Estimates from a network trained on simulations for possibly hypothetical materials.

Compound; Symmetry; Case; Method; Remark; Result
(110) Li2Ca4SiSe3 surface; Pmmn; -; ML-r2SCAN; -; E_surf 0.6 J/m^2
(010) LiInSnP2S surface; Pca2_1; -; ML-RPBE; -; RPBE ΔE_ads(*S) 0.5 eV
amorphous Nd0.8Nb0.2O1.7 on Si3Ge; -; -; ML-r²SCAN with hybrid band edges; "a learned potential made the glass; this method failed a lab check; 4f levels left out"; electron injection barrier 1.8 eV
Y3Zn4Ge10Pd4; Cm; -; ML-r2SCAN; -; bare plasma frequency ωpl 3.3 eV
GaSb/Cd0.4375Mg0.5625S0.375Se0.625 on InAs(001); -; -; ML-HSE06 + SOC; this method failed a lab check; conduction-band offset (Cd0.4375Mg0.5625S0.375Se0.625 minus GaSb) -0.2 eV
NaBaAlTeO6; F-43m; -; ML-r2SCAN; -; modulus of rigidity 108 GPa
Nb2CSe2; P3m1; neutral C-site vacancy (V_C), C-rich; ML-r2SCAN; -; E_f 1.9 eV
ordered Mg0.5Zn0.5Te; Pmc2_1; migration of the Mg vacancy, ion charge: 2, path: the easiest; ML-HSE06 on a learned potential's paths; -; migration energy ΔEm 0.8 eV
Sr3Cr2WO9; C2; -; ML-r²SCAN+U; -; hole effective mass 6 mₑ
TiNi4Ru3Rh2; P6mm; -; ML-HSE06; -; estimated VBM–CBM gap 0.0 eV
Zr3Co2RuGa3; P-62m; -; ML-r2SCAN; -; bare plasma frequency ωpl 2.5 eV
Y2CrSbO7; Imma; at 300 K; ML-r²SCAN+U; -; phonon thermal conductivity of the isotopically pure crystal 4 W/(m K)